Approximate values from a learned model for real and hypothetical materials (not calculations).

a-SnO2-MgO-In2O3 (molar ratio 51.4:36.9:11.7) | ML-r²SCAN+rVV10 (remark: a learned potential made the glass) | density: 5.84 g/cm³
CaNi4Au8 (P2/c) | ML-r2SCAN | room-temperature resistivity: 16.4 μΩ-cm
monoclinic C6H7NS (Pc, monoclinic), Ni dopant on a S site | ML-r²SCAN with HSE06 band edges (remark: further charges may be stable) | E(1-/0) - E_VBM: 2.96 eV
amorphous Si56B31Y13 oxide | ML-r²SCAN+rVV10 (remark: a learned potential made the glass) | per-atom formation energy: -2.95 eV/atom